Machine-learning estimates, not calculations

{"formula": "Cr₃C₂(001)/Cr(110) stack", "xc": "ML-estimated r²SCAN+rVV10", "separation work [J/m²]": 5.04}
{"formula": "MgF₂(100)/InGaSb₂(100) [zincblende (110)] stack", "xc": "ML-estimated r²SCAN+rVV10", "separation work [J/m²]": 0.23}
{"formula": "Ni₃S₂(213̄1)/KYS₂(101̄4) stack", "xc": "ML-estimated r²SCAN+rVV10", "remark": "this method failed a lab check: work of separation", "separation work [J/m²]": 0.81}
{"formula": "BaCO₃(100)/trigonal La₂O₃(0001) stack", "xc": "ML-estimated r²SCAN+rVV10", "separation work [J/m²]": 0.8}
{"formula": "CoSi(110)/HfRu(110) stack", "xc": "ML-estimated r²SCAN+rVV10", "separation work [J/m²]": 4.39}
{"formula": "SrNb₄O₆(001)/RuS₂(100) stack", "xc": "ML-estimated r²SCAN+rVV10", "remark": "this method failed a lab check: work of separation", "separation work [J/m²]": 1.51}
{"formula": "R-3m Cs2O(0001) on F-43m InP(111)B", "xc": "ML-estimated r²SCAN+rVV10", "separation work [J/m²]": 0.82}
{"formula": "Pm-3m TmTl(100) on Cmcm CaAg(111)", "xc": "ML-estimated r²SCAN+rVV10", "separation work [J/m²]": 1.83}
{"formula": "Ti(0001) on LiNbO3(11−20) (lithium niobate structure)", "xc": "ML-estimated r²SCAN+rVV10", "remark": "this method failed a lab check: a work of adhesion's change between two substrates", "ideal work of separation (W_sep) [J/m²]": 3.55}
{"formula": "Ta(110)/Nb₄N₅(001) stack", "xc": "ML-estimated r²SCAN+rVV10", "separation work [J/m²]": 3.46}
{"formula": "LaRh(001)/tetragonal BaTiO₃(110) stack", "xc": "ML-estimated r²SCAN+rVV10", "remark": "this method failed a lab check: work of separation", "separation work [J/m²]": 1.79}
{"formula": "PdCoO₂(0001)/hexagonal C(0001) stack", "xc": "ML-estimated r²SCAN+rVV10", "separation work [J/m²]": 1.44}
{"formula": "P-3m1 MgO2H2(0001) on P63mc GaN(10-10)", "xc": "ML-estimated r²SCAN+rVV10", "separation work [J/m²]": 1.13}
{"formula": "TaB₂(101̄1)/Hf₂S(0001) stack", "xc": "ML-estimated r²SCAN+rVV10", "separation work [J/m²]": 4.4}
{"formula": "Ru(101̄0)/HfH₂(112) stack", "xc": "ML-estimated r²SCAN+rVV10", "separation work [J/m²]": 3.82}
{"formula": "Zn₂SnO₄(001) [spinel (100)]/MgH₂(110) stack", "xc": "ML-estimated r²SCAN+rVV10", "separation work [J/m²]": 1.51}
{"formula": "V₂C(110)/FePt(100) stack", "xc": "ML-estimated r²SCAN+rVV10", "separation work [J/m²]": 5.1}
{"formula": "InF₃(101̄4)/NaNO₃(101̄4) stack", "xc": "ML-estimated r²SCAN+rVV10", "separation work [J/m²]": 0.96}
{"formula": "Pt(100)/Sc₂C(011̄1) stack", "xc": "ML-estimated r²SCAN+rVV10", "separation work [J/m²]": 4.72}
{"formula": "Ag(111) on ZnF2(100) (rutile structure)", "xc": "ML-estimated r²SCAN+rVV10", "remark": "this method has passed no lab check, and failed one on pairs that react", "ideal work of separation (W_sep) [J/m²]": 0.46}
{"formula": "Pd(111)/PtS(101) stack", "xc": "ML-estimated r²SCAN+rVV10", "remark": "this method failed a lab check: work of separation", "separation work [J/m²]": 2.34}
{"formula": "N-terminated tungsten carbide-type TaN(0001) covered by Mo(110)", "xc": "ML-estimated r²SCAN+rVV10", "remark": "this method has passed no lab check, and failed one on pairs that react", "ideal work of separation (W_sep) [J/m²]": 5.69}
{"formula": "Cu₂ZnSiS₄(010)/InN(0001)A stack", "xc": "ML-estimated r²SCAN+rVV10", "separation work [J/m²]": 0.97}
{"formula": "P63/mcm Sc5Si3(0001) on P-3m1 Ag2BaS2(0001)", "xc": "ML-estimated r²SCAN+rVV10", "remark": "this method failed a lab check: work of separation", "separation work [J/m²]": 2.71}
{"formula": "Cu₃Sn(100)/InN(101̄0) stack", "xc": "ML-estimated r²SCAN+rVV10", "remark": "this method failed a lab check: work of separation", "separation work [J/m²]": 1.74}
{"formula": "4H-type SiC(101̄0) covered by Au(001)", "xc": "ML-estimated r²SCAN+rVV10", "remark": "this method failed its lab check", "ideal work of separation (W_sep) [J/m²]": 2.62}
{"formula": "TaNi₃(010)/BiSe₂(101̄) stack", "xc": "ML-estimated r²SCAN+rVV10", "remark": "this method failed a lab check: work of separation", "separation work [J/m²]": 3.35}
{"formula": "FeRh(110)/Sr₂Si(001) stack", "xc": "ML-estimated r²SCAN+rVV10", "remark": "this method failed a lab check: work of separation", "separation work [J/m²]": 1.97}
{"formula": "P63mc CdS(11-20) on Pm-3m Sr3BiN(110)", "xc": "ML-estimated r²SCAN+rVV10", "separation work [J/m²]": 1.21}
{"formula": "MoN(101̄0) covered by Cr(110)", "xc": "ML-estimated r²SCAN+rVV10", "remark": "this method has passed no lab check, and failed one on pairs that react", "ideal work of separation (W_sep) [J/m²]": 3.85}
{"formula": "MoSi₂(001)/ZnAs(001) stack", "xc": "ML-estimated r²SCAN+rVV10", "remark": "this method failed a lab check: work of separation", "separation work [J/m²]": 1.41}
{"formula": "NiB(110)/CaMg₂Sb₂(0001) stack", "xc": "ML-estimated r²SCAN+rVV10", "remark": "this method failed a lab check: work of separation", "separation work [J/m²]": 2.1}